Task: estimate the ML-r2SCAN+rVV10 result for the Cl11K6PdTl(110) surface in Fm-3m.
Answer: ESS − EV (filled surface states) 0.212 eV

Q: What does ML-r2SCAN give for the (110) surface of Ca8Ti9Cd4O30 in C2/c?
A: The ESS − EV (filled surface states) is 0.229 eV.

Task: estimate the ML-r2SCAN+rVV10 result for the F3Li7O2(114) surface in I4/mmm.
Answer: ESS − EV (filled surface states) 0.310 eV

Q: What does ML-r2SCAN+rVV10 give for the Cl4Cs2Mg(100) surface in Pnma?
A: The ESS − EV (filled surface states) is 0.492 eV.

Task: estimate the ML-r2SCAN+rVV10 result for the OSb2Sr4(101) surface in I4/mmm.
Answer: ESS − EV (filled surface states) 0.137 eV

Q: What does ML-r2SCAN give for the (11-1) surface of KLu(CO3)2 in C2/c?
A: The ESS − EV (filled surface states) is 0.74 eV.

Q: What does ML-r2SCAN give for the Al4O7Sr(100) surface in Pmn21?
A: The ESS − EV (filled surface states) is 1.23 eV.

Q: What does ML-r2SCAN+rVV10 give for the (010) surface of CsSbGeS4 in P212121?
A: The ESS − EV (filled surface states) is 0.308 eV.